Surrogate-model predictions

surrogate r²SCAN+rVV10 gives tetragonal Ti5Se4(110) on hexagonal NiAs(10-11) a work of separation of 1.49 J/m^2.
surrogate r²SCAN+rVV10 predicts that Fm-3m ThGe(100) on P63/mmc Sr(10-10) has a work of separation of 1.2 J/m^2.
surrogate r²SCAN+rVV10 gives tetragonal YSi2(103) on hexagonal MoN(11-20) a work of separation of 2.68 J/m^2.
surrogate r²SCAN+rVV10 gives Pnma CaTiO3(100) on Cc Cu2SnS3(010) a work of separation of 1.07 J/m^2.
surrogate r²SCAN+rVV10 gives rock-salt ThGe(100) on hexagonal Zr(10-11) a work of separation of 2.82 J/m^2.
surrogate r²SCAN+rVV10 predicts that Sc(0001)/B-terminated aluminium diboride-structured MgB2(10−14) (remark: this method has passed no lab check, and failed one on pairs that react) has a work of separation of 2.92 J/m^2.
surrogate r²SCAN+rVV10 predicts that Ba(110)/Sr-terminated cubic perovskite-structured SrMoO3(001) (remark: this method has passed no lab check, and failed one on pairs that react) has a work of separation of 0.85 J/m^2.
surrogate r²SCAN+rVV10 gives hexagonal Ta3AlC2(0001) on cubic SrO(100) (remark: this method failed a lab check: work of separation) a work of separation of 1.14 J/m^2.